At the ML-r²SCAN level, orthorhombic zinc beryllium sulfide (ZnBeS2) (No. 33) shows a mean electron effective mass of 0.47 m_e.

At the ML-r²SCAN level, a (1 2 3) slab of orthorhombic Ti2ScHf3 intermetallic (No. 74) shows an adsorption energy of F by r2SCAN of -3.05 eV.

According to ML-r²SCAN, YScCTe (P63mc) has a predicted band gap of 0.00 eV.

At the ML-HSE level, triclinic zinc gallium aluminum telluride (ZnGaAlTe4) (No. 1) shows an electronic permittivity of 7.86.

According to ML-r²SCAN, monoclinic Zr2GeO6 (No. 13) (remark: without LO-TO splitting) has a highest zone-center phonon frequency of 813 cm-1.

According to ML-r²SCAN, MgMo2O5 (Pbcn) has an electronic permittivity by r2SCAN of 6.51.

According to ML-DD-RSH-CAM, a gallium-on-sulfur antisite (GaS) in triclinic gallium sulfide (GaS2) (No. 2) (remark: further charges may be stable) has a transition level above valence band (+1/0) of 1.45 eV.

According to an ML model of a dielectric-dependent hybrid with spin–orbit coupling, the junction between PbTi0.5Zr0.5O3 and NaNbO3 on Ba0.5Ca0.5Sn0.75Ti0.25O3(001) (remark: this method failed a lab check) has an electron barrier from the first layer into the second of -0.77 eV.

At the ML-r²SCAN with HSE06 band edges level, Ti3Pt5 on Cd2SeTe(110) (remark: this method failed a lab check) shows an electron barrier of -0.17 eV.

At the ML-r²SCAN+rVV10 level, tetragonal Cu3Sb2As4 (No. 98) shows a predicted band gap of 0.00 eV.

According to ML-r²SCAN, orthorhombic TiTaAl2 intermetallic (No. 59) has a shear modulus of 75 GPa.

According to ML-r²SCAN, Sr2BaWO6 (P21/c) has a mean electron effective mass of 1.11 m_e.